However they are worded, all statements below give machine-learned estimates of the named method's results, not calculations or measurements. Some random noise has been added.

The estimated HSE06 prediction for the neutral-pair binding energy (positive when the pair is more stable than its separate neutral parts) of the C interstitial and a single H atom replacing Se in adjacent positions in the zinc-blende ZnSe lattice is 3.3 eV.
Applied to Ga substituting for Mo adjacent to an added C atom on top of the layer in monolayer MoS2, estimated HSE06 gives the pair binding energy (energy of the isolated neutral defects minus that of the neutral pair) as 2.0 eV.
The binding energy (drop in energy from two distant neutral defects to one neutral pair) for GaSb (F-43m) with interstitial F sitting right next to one Ta atom in an interstitial position, according to estimated HSE06, is about 1.3 eV.
Our estimated HSE06 estimate of the defect-defect binding energy for the nearest-neighbour pair of one Y atom in place of a host Hf atom and the Te-on-O substitution in HfO2 (Pca21) (remark: all defects neutral) is 1.4 eV.
For the complex binding energy (sum of the two neutral formation energies minus that of the neutral pair) of GeO2 (P3121) containing the Co_i defect and Ti at a site normally held by Ge as nearest neighbours, estimated HSE06 yields 1.5 eV.
Next is the O interstitial next to vanadium at a site normally held by Zn in ZnO, where estimated HSE06 puts the binding energy (energy released when two neutral defects form a neutral pair) at 3.6 eV.
The table lists the estimated HSE06 neutral binding energy (referenced to the two isolated neutral defects, positive if pairing is favoured) for a complex of Ge substituting for Ga and the Au interstitial at nearest-neighbour separation in zinc-blende GaSb as 0.5 eV.
The pair binding energy (neutral charge states, negative if unbound) for Fe substituting for In with As occupying one In site as its nearest neighbour in bixbyite In2O3, according to estimated HSE06, is 0.2 eV.
In estimated HSE06, the association energy (energy released on pairing, with all species neutral) associated with a single vanadium atom replacing Ga as a nearest neighbour of F on the N sublattice in GaN is 0.30 eV.
The estimated HSE06 data give the binding energy (cost of moving the two defects far apart, all species neutral) for Cd occupying one Zn site paired with a vacant Se site at nearest-neighbour distance in zinc-blende ZnSe as about 1.34 eV.
Our estimated HSE06 estimate of the pairwise binding energy for interstitial C next to one Ni atom in an interstitial position in In2O3 (remark: all defects neutral) is 1.1 eV.
We consider bulk 2H-WS2 containing the Br_S substitutional defect and the S monovacancy as nearest neighbours, for which the estimated HSE06 neutral complex binding energy is 0.8 eV.
This section concerns the nearest-neighbour configuration of the Se_O substitutional defect and Sb at a site normally held by O in BeO, whose binding energy (energy released when two neutral defects form a neutral pair) in estimated HSE06 is 0.7 eV.
We report the estimated HSE06 binding energy (separated minus paired, all defects neutral) for substitutional H on the O site and Cu occupying one La site on neighbouring sites in La2O3 (P-3m1) as 1.4 eV.
